ML estimates for possibly hypothetical materials (not calculations).

a cubic Ag(110)/CaTiO<sub>3</sub>(100) [Amm2] Schottky contact was studied in ML-r²SCAN+rVV10 with HSE06 band edges (remark: this method failed a lab check), where its barrier height Φ<sub>Bn</sub> equals 0.4 eV.
Within ML-r²SCAN+rVV10 with HSE06 band edges, a hexagonal V<sub>2</sub>AlC(0001)/cubic KCl(110) Schottky contact (remark: this method failed a lab check) is found to have a barrier height Φ<sub>Bn</sub> of 1.1 eV.
Within ML-r²SCAN+rVV10 with HSE06 band edges, a tetragonal Pt<sub>2</sub>Si(101)/tetragonal Ca<sub>4</sub>Bi<sub>2</sub>O(001) Schottky contact (remark: this method failed a lab check) is found to have a barrier height Φ<sub>Bn</sub> of 0.9 eV.
a rhombohedral Sb(0001)/trigonal BaSb<sub>2</sub>O<sub>6</sub>(10-11) Schottky contact was studied in ML-r²SCAN+rVV10 with HSE06 band edges (remark: this method failed a lab check), where its barrier height Φ<sub>Bn</sub> equals 1.0 eV.
P-62m Pd2Si(0001) on F-43m ZnS(110) was studied in ML-r²SCAN+rVV10 with HSE06 band edges (remark: this method failed a lab check), where its barrier height Φ<sub>Bn</sub> equals 1.6 eV.
Within ML-r²SCAN+rVV10 with HSE06 band edges, an orthorhombic TiSi(001)/cubic ZnSe(100) Schottky contact (remark: this method failed a lab check) is found to have a barrier height Φ<sub>Bn</sub> of 1.2 eV.
a tetragonal MoO<sub>2</sub>(100)/tetragonal ZrO<sub>2</sub>(100) Schottky contact was studied in ML-r²SCAN+rVV10 with HSE06 band edges (remark: this method failed a lab check), where its barrier height Φ<sub>Bn</sub> equals 3.1 eV.
a hexagonal Mg(0001)/orthorhombic GdAlO<sub>3</sub>(110) Schottky contact was studied in ML-r²SCAN+rVV10 with HSE06 band edges (remark: this method failed a lab check; 4f levels left out), where its barrier height Φ<sub>Bn</sub> equals 2.3 eV.
Within ML-r²SCAN+rVV10 with HSE06 band edges, Im-3m Nb(110) on Fm-3m Li3Sb(111) (remark: this method failed a lab check) is found to have a barrier height Φ<sub>Bn</sub> of 0.2 eV.
Within ML-r²SCAN+rVV10 with HSE06 band edges, P6/mmm YSi2(10-11) on R-3 In6WO12(0001) (remark: this method failed a lab check) is found to have a barrier height Φ<sub>Bn</sub> of 0.0 eV.
a hexagonal Zr<sub>3</sub>Al<sub>3</sub>C<sub>5</sub>(0001)/orthorhombic BeO<sub>2</sub>H<sub>2</sub>(001) Schottky contact was studied in ML-r²SCAN+rVV10 with HSE06 band edges (remark: this method failed a lab check), where its barrier height Φ<sub>Bn</sub> equals 1.8 eV.
Within ML-r²SCAN+rVV10 with HSE06 band edges, a hexagonal Nb<sub>2</sub>GaC(0001)/rhombohedral CaGa<sub>2</sub>As<sub>2</sub>(10-14) Schottky contact (remark: this method failed a lab check) is found to have a barrier height Φ<sub>Bn</sub> of 0.6 eV.